Neural-network predictions for possibly hypothetical materials

NiMg3Ba2O8 (space group P1) by ML-r2SCAN+U => minimum lattice thermal conductivity 1.11 W m⁻¹ K⁻¹
Lu3InN4 (space group Pba2) by ML-r²SCAN => minimum lattice thermal conductivity 1.03 W m⁻¹ K⁻¹
LaSm3Y2Si3O15 (space group R3) by ML-r2SCAN+rVV10 => minimum lattice thermal conductivity 1.26 W m⁻¹ K⁻¹
SnCoSe3 (space group P2_1/m) by ML-r²SCAN (remark: probably metallic, and in good metals electrons carry most of the heat) => minimum lattice thermal conductivity 0.501 W m⁻¹ K⁻¹